## YbFe$_{4}$Sb$_{12}$ skutterudite, ytterbium–antimony anti-site defect pair, charge: 0
ML-DFT-r2SCAN results
defect formation energy E_form of a closely spaced antisite pair: 2.63 eV